Estimates from a network trained on simulations.

HfN (100)/K₂HgO₂ (001) / ML-r2SCAN+rVV10 (remark: this method failed a lab check) / work of separation W_sep: 1.43 J m-2
Al (P63/mmc), dilute Se solute / ML-r2SCAN / enthalpy of dissolution of the solute from its elemental form: 0.98 eV
scandium in platinum at 500 K / ML-r2SCAN / ΔG_seg at grain boundaries: -0.18 eV
La3NiPt (R3) / ML-r2SCAN / unscreened plasma frequency: 2.03 eV
(201̄) Rh₂Y₆N surface (#14) / ML-r2SCAN / specific surface energy: 1.15 J m-2
non-crystalline antimony-sulfur (54 at.% Sb and 46 at.% S) / an ML model of a learned potential / ρ_mass: 4.62 g cm⁻³
β-Al1.25Ga0.75O3/β-Al1.5In0.25Ga0.25O3 on β-Al1.5In0.5O3(001) / an ML model of a dielectric-dependent hybrid with spin–orbit coupling (remark: this method failed a lab check) / conduction-band offset (β-Al₁.₅In₀.₂₅Ga₀.₂₅O₃ minus β-Al₁.₂₅Ga₀.₇₅O₃): -0.23 eV
yttrium in copper at 750 K / ML-r2SCAN / ΔG_seg at grain boundaries: -1.42 eV
amorphous S66Mg15Ge10Zn9 oxide / ML-r2SCAN+rVV10 (remark: a learned potential made the glass) / elastic modulus (E): 46.5 GPa
Ta₂Se (#129) / ML-r2SCAN+rVV10 / mean linear CTE at room temperature: 10.8 ppm/°C
Au₄CuFe₃In₃ (#139) / ML-r2SCAN / E_form: -0.01 eV atom⁻¹
YCuSe₂O₆F (#2) / ML-r2SCAN / effective mass of holes: 20.3 m_0
PdWRh₄ (#12), palladium–tungsten anti-site defect pair, charge: 0 / ML-r2SCAN / formation energy of a pair of neighbouring anti-site defects: 0.15 eV
Nb₅SrSe₈ (#12) / ML-r2SCAN / bulk elastic modulus: 75 GPa
amorphous Zn85Pb15 oxide / ML-r2SCAN+rVV10 (remark: a learned potential made the glass) / mass density ρm: 6.22 g cm⁻³
Tb2HfZrZn12 (Pm) / ML-r2SCAN / electron-phonon resistivity at 300 K: 39.6 micro-ohm cm
C11H8IN3O (P-1) / ML-r2SCAN+rVV10 / elastic shear modulus: 5.3 GPa
Ir₂TiNbCa (#119) / ML-r2SCAN / E_form: -0.68 eV atom⁻¹
PtLa₂Si₃ (#69) / ML-r2SCAN / unscreened plasma frequency: 2.75 eV
AlNbO₄/Ge stack / ML-r2SCAN with hybrid band edges (remark: a learned potential made the glass; this method failed a lab check) / electron tunneling barrier: 1.58 eV
Mg2TiPd3 (Cmmm) / ML-r2SCAN / unscreened plasma frequency: 4.32 eV
SrMg₂As₂ (0001) covered by Pr₂O₂Se (0001) / ML-r2SCAN+rVV10 with HSE06 band edges (remark: 4f levels left out) / valence-band offset (Pr₂O₂Se minus SrMg₂As₂): -1.19 eV
Bi₃V₃Mg₁₁O₂₄ (#2), neutral vacancy on the Mg sublattice (v_Mg), at the Mg-rich extreme / ML-r2SCAN / energy of formation: 6.85 eV
Sr2Au4CuGa3 (P4/mmm) / ML-r2SCAN / unscreened plasma frequency: 5.19 eV
Nb₆BaCl₁₈ (#2) / ML-r2SCAN+rVV10 / E_form: -1.78 eV atom⁻¹
InₓAl₁₋ₓP (x = 0.5625)/In₀.₀₆₂₅Al₀.₆₂₅Ga₀.₃₁₂₅As₀.₈₇₅Sb₀.₁₂₅ heterostructure, pseudomorphic on GaAs(001) / ML-HSE06 with spin–orbit coupling (remark: this method failed a lab check) / conduction-band offset (In₀.₀₆₂₅Al₀.₆₂₅Ga₀.₃₁₂₅As₀.₈₇₅Sb₀.₁₂₅ minus In₀.₅₆₂₅Al₀.₄₃₇₅P): 0.09 eV
ZrN (100)/ML PdS₂ junction / ML-r2SCAN+rVV10 / work of separation without relaxation: 2.77 J m-2
AlₓGa₁₋ₓN (x = 0.0625)/InₓAl₁₋ₓN (x = 0.0625) heterostructure, pseudomorphic on AlN(0001) / ML-HSE06 with spin–orbit coupling (remark: this method failed a lab check) / valence-band offset (Al₀.₀₆₂₅Ga₀.₉₃₇₅N minus In₀.₀₆₂₅Al₀.₉₃₇₅N): 0.68 eV
non-crystalline Te-Ba-Ga-O (cation ratio Te:Ba:Ga = 52:38:10) / ML-r2SCAN (remark: a learned potential made the glass) / static k value: 13.6
IrTe₂/ML HfSe₂ junction / ML-r2SCAN+rVV10 / work of separation without relaxation: 0.28 J m-2
TaSn₂/BeTe (001) interface / ML-r2SCAN with HSE06 band edges (remark: this method failed a lab check) / electron injection barrier: 1.90 eV
Ga₂Fe₄Zr₃HfAs₂ (#25) / ML-r2SCAN / elastic shear modulus: 73 GPa